| formula | space group | system | theory | remark | result |
|---|---|---|---|---|---|
| monolayer ZrS2 on Nb(100) | - | - | ML-r2SCAN+rVV10 with HSE06 band edges | this method failed a lab check | Schottky barrier Φ_n 0.65 eV |
| ThCdSiAg2Mo6S12 | I-4 | S vacancy, in the growth that favours it most | ML-r2SCAN with HSE06 band edges | further charges may be stable | defect formation energy at mid-gap 2.03 eV |